Rough figures, taken from calculations and perturbed at random

| Compound | Symmetry | System | Method | Remark | Result |
|---|---|---|---|---|---|
| Si-I | - | As-N pair (As_{Si}–Nᵢ) | approximate DFT-HSE06 | - | binding energy (positive if they attract) (between neutral defects) 1.04 eV |
| hexagonal La₂O₃ | - | Sr-vacancy pair (SrLa–VO) | approximate DFT-HSE06 | - | binding energy (positive if they attract) (Sr_La(-1) + v_O(+2) → Sr_La–v_O(+1)) 0.27 eV |
| monoclinic HfO₂ | P2₁/c | Mg-Cu pair (Mg_{Hf}–Cuᵢ) | approximate DFT-HSE06 | - | binding energy (positive if they attract) (Mg_Hf(-2) + Cu_i(+1) → Mg_Hf–Cu_i(-1)) 1.56 eV |
| HfZrO4 | Pc | Sc on Hf's site next to Y on Zr's site, an ordered alloy | approximate DFT-HSE06 | - | binding energy (positive if they attract) (between neutral defects) 1.1 eV |
| monoclinic O₂Zr | P2₁/c | La-Ta pair (LaZr–TaZr) | approximate DFT-HSE06 | - | binding energy (positive if they attract) (La_Zr(0) + Ta_Zr(+1) → La_Zr–Ta_Zr(+1)) -0.5 eV |
| zinc-blende AsGa | F-43m | In-vacancy pair (InGa–VAs) | approximate DFT-HSE06 | v_As can rearrange into a lower defect | binding energy (positive if they attract) (Fermi level at the conduction band's bottom) 0.45 eV |
| rock-salt MgO | - | vacancy-H pair (V_{O}–Hᵢ) | approximate DFT-HSE06 | the atom fills the vacancy | binding energy (positive if they attract) (between neutral defects) 3.27 eV |
| molybdenite (MoS₂) | P6₃/mmc | F-Nb pair (FS–NbMo) | approximate DFT-HSE06 | - | binding energy (positive if they attract) (F_S(0) + Nb_Mo(-1) → F_S–Nb_Mo(-1)) 0.1 eV |
| wurtzite GaN | P63mc | C on Ga's site next to Zn on Ga's site | approximate DFT-HSE06 | - | binding energy (positive if they attract) (between neutral defects) 3.41 eV |
| 4H-CSi | - | vanadium-on-Si substitution paired with a vacancy on the C sublattice | approximate DFT-HSE06 | - | binding energy (positive if they attract) (vanadium_Si(0) + v_C(0) → vanadium_Si–v_C(0)) 2.26 eV |
| β-Ga₂O₃ | - | Ca-Ti pair (CaGa–TiGa) | approximate DFT-HSE06 | - | binding energy (positive if they attract) (Ca_Ga(0) + Ti_Ga(+1) → Ca_Ga–Ti_Ga(+1)) 0.31 eV |
| cubic AsB | - | As-vacancy pair (AsB–VB) | approximate DFT-HSE06 | - | binding energy (positive if they attract) (As_B(+1) + v_B(-2) → As_B–v_B(-1)) 2.58 eV |
| bixbyite In₂O₃ | - | Hf-Si pair (HfIn–SiIn) | approximate DFT-HSE06 | - | binding energy (positive if they attract) (Hf_In(+1) + Si_In(+1) → Hf_In–Si_In(+2)) -0.28 eV |
| sinoite (N₂OSi₂) | - | B-B pair (BSi–BSi) | approximate DFT-HSE06 | the host may rearrange around B_Si–B_Si(0) | binding energy (positive if they attract) (between neutral defects) 1.13 eV |
| HfO₄Si | I4₁/amd | La-Si pair (LaHf–SiHf) | approximate DFT-HSE06 | - | binding energy (positive if they attract) (La_Hf(-1) + Si_Hf(-2) → La_Hf–Si_Hf(-3)) 0.05 eV |
| tetragonal O₃SrTi | I4/mcm | Nb-Sc pair (NbTi–ScTi) | approximate DFT-HSE06 | sensitive to the host's soft mode; the perfect host can distort, which the reference lacks | binding energy (positive if they attract) (Fermi level at the host's own trapped hole's level) -0.07 eV |
| GaInO₄Zn | P2/m | Hf-vacancy pair (HfIn–VIn), an ordered alloy | approximate DFT-HSE06 | Hf_In–v_In can rearrange into a lower defect | binding energy (positive if they attract) (Fermi level at the conduction band's bottom) 1.51 eV |
| diamond (C) | - | Be-Si pair (BeC–SiC) | approximate DFT-HSE06 | - | binding energy (positive if they attract) (Be_C(0) + Si_C(0) → Be_C–Si_C(0)) 2.79 eV |
| c-BN | - | C-S pair (CN–SN) | approximate DFT-HSE06 | - | binding energy (positive if they attract) (C_N(0) + S_N(+1) → C_N–S_N(+1)) 0.65 eV |
| wurtzite AlN | P63mc | C on N's site next to Sc on Al's site | approximate DFT-HSE06 | - | binding energy (positive if they attract) (between neutral defects) -0.14 eV |
| α-Al₂O₃ | - | Hf-Zr pair (HfAl–ZrAl) | approximate DFT-HSE06 | - | binding energy (positive if they attract) (Hf_Al(0) + Zr_Al(-1) → Hf_Al–Zr_Al(-1)) 2.37 eV |
| zinc-blende AlAs | - | O-Te pair (OAs–TeAs) | approximate DFT-HSE06 | the host may rearrange around O_As–Te_As(0) | binding energy (positive if they attract) (between neutral defects) 1.42 eV |
| 2H-Se₂W | - | O-Ta pair (OSe–TaW) | approximate DFT-HSE06 | - | binding energy (positive if they attract) (O_Se(0) + Ta_W(-1) → O_Se–Ta_W(-1)) 0.21 eV |
| cubic Sc2O3 | Ia-3 | Mg on Sc's site next to N on O's site | approximate DFT-HSE06 | - | binding energy (positive if they attract) (Mg_Sc(-1) + N_O(+2) → Mg_Sc–N_O(+1)) 0.67 eV |